Estimates from a network trained on simulations for materials that may not exist (not calculations).

TlZn6Co3HgCl3F18 (space group #194) by ML-r2SCAN+U → vibrational free energy at 200 K 23.3 meV atom⁻¹
Ba2Be3H10 (space group #12) by ML-r2SCAN meta-GGA → vibrational free energy at 200 K 145.6 meV atom⁻¹
Nb2Pd2GaBi (space group I-42d) by ML-r2SCAN meta-GGA → vibrational free energy at 200 K 5.5 meV atom⁻¹
Y6NiGe2S14 (space group #143) by ML-r2SCAN meta-GGA → vibrational free energy at 200 K 20.7 meV atom⁻¹
TaFe2B2 (space group #127) by ML-r2SCAN meta-GGA → vibrational free energy at 200 K 55.6 meV atom⁻¹
Na2SO3 (space group #1) by ML-r2SCAN meta-GGA → vibrational free energy at 200 K 52.1 meV atom⁻¹
AcGaIrO6 (space group #163) by ML-r2SCAN meta-GGA → vibrational free energy at 200 K 51.2 meV atom⁻¹
Mn3ZnPd (space group Pm-3m) by ML-r2SCAN meta-GGA → vibrational free energy at 200 K 6.7 meV atom⁻¹
AgSbS2 (space group P42nm) by ML-r2SCAN+rVV10 → vibrational free energy at 200 K -5.5 meV atom⁻¹
Na4Li3Se (space group #129) by ML-r2SCAN meta-GGA → vibrational free energy at 200 K 3.9 meV atom⁻¹
Ca4La2NiTe7Pb (space group #2) by ML-r2SCAN+rVV10 → vibrational free energy at 200 K -17.0 meV atom⁻¹
TbHBr2 (space group P63/mmc) by ML-r2SCAN+rVV10 → vibrational free energy at 200 K 41.1 meV atom⁻¹